Machine-learning estimates, not calculations

Q: What does estimated r2SCAN+rVV10 give for GaF3(10-14) (R-3c)/KI(110) (Fm-3m)?
A: The W_sep is 0.7 J m⁻².

Task: estimate the estimated r2SCAN+rVV10 result for the Cu(001)–TiO2(110) (brookite structure) interface (remark: this method failed a lab check: a work of adhesion's change between two substrates).
Answer: W_sep 0.9 J m⁻²

Q: What does estimated r2SCAN+rVV10 give for I41/amd YSi2(103) on I41md NbP(103)?
A: The W_sep is 2 J m⁻².

Q: What does estimated r2SCAN+rVV10 give for the Zr(0001)–MgF2(100) (rutile structure) interface (remark: this method failed a lab check: a work of adhesion's change between two substrates)?
A: The W_sep is 0.9 J m⁻².

Q: What does estimated r2SCAN+rVV10 give for Ti3B4(001) (Immm)/CoB(110) (Pnma)?
A: The W_sep is 4.7 J m⁻².

Task: estimate the estimated r2SCAN+rVV10 result for Nb2GaC(0001) (P63/mmc)/Ba3SnO(110) (Pm-3m).
Answer: W_sep 1.6 J m⁻²

Q: What does estimated r2SCAN+rVV10 give for Pm(0001) (P63/mmc)/Ni(100) (Fm-3m)?
A: The W_sep is 3.8 J m⁻².

Q: What does estimated r2SCAN+rVV10 give for Al(111) (Fm-3m)/Bi2Ir2O7(110) (Fd-3m)?
A: The W_sep is 4.3 J m⁻².